Estimated by a model fitted to DFT

estimated HSE06 gives K_Si-Y_Hf in zircon-type hafnium(IV) silicate a binding energy of the complex for K_Si^3- + Y_Hf^- -> (K_Si–Y_Hf)^4- (isolated defects minus complex) of -0.86 eV.